Estimates, from a fitted model

Columns: ML-estimated formation enthalpy [eV/atom]; ML-estimated bulk modulus K [gigapascals]; ML-estimated thermal conductivity [W/(m K)]
KBaBr₃F₁₄, -1.73 14.9 0.66
Zr₅Ga₃, -0.59 108 5.2
NdTmO3 (Pnma), -3.85 155 2.21
tantalum monohydride, -0.18 201 47.0
YC6 (Pm-3m), 0.01 144 47.9
Li₃Ga₆I₈Br₂₁C₂, -0.82 9.9 0.58
ZnCl2(H2O)2, -1.19 18.9 1.49
V₃Si₂, -0.60 192 9.9
CeHg₁₂, -0.14 42.0 10.3
YbSi2, -0.55 84 20.5
Ba₂Mo₂O₁₈W₃Zn, -2.37 69 1.68
TaI4, -0.53 16.4 0.85
K2FeO4, -1.48 28.4 1.97
Cs₂Cr₂O₇, -1.97 17.4 1.32
K₂BeCl₄, -2.11 17.4 1.30
VFe(PbSe3)2, -0.51 37.1 0.57
Co₇Pt, -0.06 196 77
Fe3Ru2Se7, -0.40 50 2.50
NaNbSe₆ (Cc), -0.65 22.1 0.93
Ho2Pd3SO8, -2.08 109 2.99
NH₂, -0.13 11.8 4.27
HfAl₀.₄Zn₂.₆, -0.33 107 28.2
K2CoO7, -0.97 27.5 1.64
Na₃Y₂Br₆I₃, -1.86 13.6 0.64
CrSO₅, -1.73 53 6.6
HoHO2, -2.91 113 3.54
Rb6Cu6Si2Se3O22, -1.59 46.4 1.72
CN₂, 0.44 86 76
Co₄B₃, -0.29 260 14.8
Ti₈O₇ (C2/m), -2.73 191 7.3
LiLaSe2, -1.95 44.3 1.71
Li₂CdGa₂S₅, -1.12 50 3.61